Machine-learning estimates, not calculations

We ran ML-predicted r²SCAN+rVV10 on Fm-3m Th(110) on Pnma ZrPtGe(001) and found that its interface separation energy is 3.98 J/m^2. We ran ML-predicted r²SCAN+rVV10 on a film of TiSi2(010) [Cmcm] on Li(111) [Im-3m] and found that its interface separation energy is 2.29 J/m^2. We ran ML-predicted r²SCAN+rVV10 on La(111)/Y2SiO5(001) (remark: this method failed a lab check: a work of adhesion's change between two substrates) and found that its work of interfacial separation per unit area is 1.39 J/m^2. We ran ML-predicted r²SCAN+rVV10 on a film of Ti2GaN(0001) [P6_3/mmc] on Mg2GeO4(111) [Fd-3m] (remark: this method failed a lab check: work of separation) and found that its interface separation energy is 4.69 J/m^2.